Calculated results with some random noise added

4H-SiC, one P atom in place of a host Si atom and interstitial O side by side by approximate HSE06 → charge-neutral pair binding energy 0.89 eV